A fitted model's guesses for possibly hypothetical materials (not calculations):

ML-r2SCAN+rVV10 with HSE06 band edges run on monolayer HfS2 on a Mo(111) electrode (remark: this method failed a lab check) finished: electron barrier = 0.4 eV
ML-r2SCAN+rVV10 with HSE06 band edges run on monolayer TiS3 on a VTe2 electrode (remark: this method failed a lab check) finished: electron barrier = 0.4 eV
ML-r2SCAN+rVV10 with HSE06 band edges run on monolayer SnO on a TiC(100) electrode (remark: this method failed a lab check) finished: electron barrier = 1.6 eV
ML-r2SCAN+rVV10 with HSE06 band edges run on monolayer α-In2Se3 (octahedral In down) on a NiAl(110) electrode (remark: this method failed a lab check) finished: electron barrier = -0.1 eV
ML-r2SCAN+rVV10 with HSE06 band edges run on monolayer α-In2Se3 (tetrahedral In down) on Sn(101) (remark: this method failed a lab check) finished: electron barrier = 0.3 eV
ML-r2SCAN+rVV10 with HSE06 band edges run on monolayer BiOCl on Cu(100) (remark: this method failed a lab check) finished: electron barrier = -0.4 eV
ML-r2SCAN+rVV10 with HSE06 band edges run on monolayer PdSe2 on Cu(110) (remark: this method failed a lab check) finished: electron barrier = 0.9 eV
ML-r2SCAN+rVV10 with HSE06 band edges run on monolayer Bi2Te3 on a Mg(10-10) electrode (remark: this method failed a lab check) finished: electron barrier = -0.9 eV
ML-r2SCAN+rVV10 with HSE06 band edges run on monolayer MoSe2 on a Nb(110) electrode (remark: this method failed a lab check) finished: electron barrier = 0.8 eV
ML-r2SCAN+rVV10 with HSE06 band edges run on monolayer BiOCl on a V(110) electrode (remark: this method failed a lab check) finished: electron barrier = -0.1 eV
ML-r2SCAN+rVV10 with HSE06 band edges run on monolayer ZrS2 on 1T-TaS2 (remark: this method failed a lab check) finished: electron barrier = 0.4 eV
ML-r2SCAN+rVV10 with HSE06 band edges run on monolayer HfS2 on a Nb(110) electrode (remark: this method failed a lab check) finished: electron barrier = 0.4 eV
ML-r2SCAN+rVV10 with HSE06 band edges run on monolayer α-In2Se3 (tetrahedral In down) on an Ag(100) electrode (remark: this method failed a lab check) finished: electron barrier = 0.1 eV
ML-r2SCAN+rVV10 with HSE06 band edges run on monolayer Bi2Se3 on a TiS2 electrode (remark: this method failed a lab check) finished: electron barrier = 0.4 eV
ML-r2SCAN+rVV10 with HSE06 band edges run on monolayer PtSe2 on NbC(100) (remark: this method failed a lab check) finished: electron barrier = 0.5 eV
ML-r2SCAN+rVV10 with HSE06 band edges run on monolayer phosphorene on Ti2CCl2 (remark: this method failed a lab check) finished: electron barrier = 0.8 eV